Calculated results with some random noise added

According to approximate HSE06, S on C's site next to a vacancy of C in 4H-SiC in P63mc has a binding energy of the complex formed via S_C(+2) + v_C(0) → S_C–v_C(+2) of 0.61 eV. At the approximate HSE06 level, Nb on Hf's site next to S on O's site in monoclinic HfO2 in P21/c (remark: a level of Nb_Hf–S_O may be missing) shows a binding energy (positive if they attract) (Nb_Hf(+1) + S_O(+4) → Nb_Hf–S_O(+5)) of -1.03 eV.